Machine-learning estimates, not calculations

According to ML-HSE06, La on the Ga sublattice adjacent to a single O interstitial in beta-Ga2O3 has a binding energy (attraction positive) for La_Ga(0) + O_i(+1) → La_Ga–O_i(+1) of 0.47 eV. At the ML-HSE06 level, the nearest-neighbour pair of Co at a site normally held by C and substitutional Au on the C site in C [Fd-3m] shows a charge-conserving binding energy for Au_C(-1) + Co_C(-1) → Au_C–Co_C(-2) of 3.85 eV.